Approximate values: calculated results with some random noise added.

Approximate HSE06 (VASP, unrelaxed) | C for Si in the film (site 12, with 8 Ti and 1 Si as neighbours) at a contact of amorphous Ti0.50Si0.50 on Si, sample 18 | shift in the Schottky barrier for electrons | about 0.01 eV
We report the approximate r2SCAN meta-GGA ΔEm for migration in the (0 0 1) plane for diffusion of the La_Ga-V_Ga complex in wurtzite GaN (triply negative) as about 3.1 eV.
The value we adopt for the approximate HSE06 hybrid DFT dopant energy on the Ge lattice site in the second Si0.75Ge0.25 atomic layer from the interface, relative to the primary interface site of S_Ge or S_Si at the interface between Si and the Si0.75Ge0.25(001) substrate (1.66×10¹⁴ per cm²) (remark: the alloy is an ordered stand-in) is 0.01 eV.
Based on approximate r2SCAN meta-GGA, the bulk-to-interface segregation energy ΔE_seg (In0.5Ga0.5P bulk reference) for substitutional Sb on the P site at the In0.5Al0.5P/In0.5Ga0.5P(001) interface (0.78×10¹⁴ per cm²) is estimated at about -0.01 eV.
The band line-up shift (Si0.75Ge0.25 minus Si) obtained with approximate HSE06 hybrid DFT for Sn in place of Ge or Si at the interface of Si0.75Ge0.25 on Si(001) (1.69×10¹⁴ per cm²) (remark: the alloy is an ordered stand-in) is about 0.00 eV.
